Estimates, from a fitted model

Each compound, then its ML-estimated characteristic Debye temperature [K]
KAs2Ru2 = 226
TaTiPN₃ [Fm3̄m] = 587
YSi₉Ni₃ = 576
Er₂SiAl = 312
SrCdS₂ = 273
RhCuTl = 222
BeRh₃H₆ = 410
SrPd2Si1.61Ge0.39 [I4/mmm] = 290
TaAlIr₂ = 311
Sr2Mn2CuP2O2 = 314
Fe₀.₆La₀.₄Se₀.₉₆₃ [P4/nmm] = 229
Ce₃Bi₄F₃ = 187
Ni0.9Sb0.1 = 376
Ti₃Ge = 375
SrAlSn = 225
FeCu₂H₃ = 444
PIr = 344
CoTa = 334
Sc3Ir0.8Rh0.2Si3 = 439
SiRhNi [Pnma] = 409
Mo₀.₂Ta₀.₈ = 280
Nb₀.₁₅Ru₁.₈₅ = 497
Hf₄Ba₂Se₈ = 209
Y₂GaCo₂ = 303